README: all listed values are machine-learned estimates of what the stated method would give and should not be cited as calculations or measurements. Some random noise has been added.

ML-r2SCAN puts the interfacial dopant segregation energy for substitutional Mg located at the SiGe(001)/Os boundary (remark: an idealized interface) at about -2.3 eV.
The value we adopt for the ML-r2SCAN interface segregation energy (lowest-energy interface site minus semiconductor bulk site) of Cr at an interstitial site sitting between the NiGe film and the SiGe(001) surface (remark: an idealized interface) is -1.6 eV.
ML-r2SCAN puts the bulk-to-interface transfer energy (dopant energy at the best interface site minus that in the semiconductor) for one Ag atom in an interstitial position placed at the W-on-Ge(111) interface (remark: an idealized interface) at -1.6 eV.
According to ML-r2SCAN, the dopant segregation energy for an interstitial Nb atom at the interface of TaV2 on Si(110) (remark: an idealized interface) equals about -2.8 eV.
Next is interstitial C placed at the LaIr5 (relaxed from COD 1523280)-on-Si(111) interface (remark: an idealized interface), where ML-r2SCAN puts the segregation energy per atom (most stable interface position minus a position inside the semiconductor) at -2.6 eV.
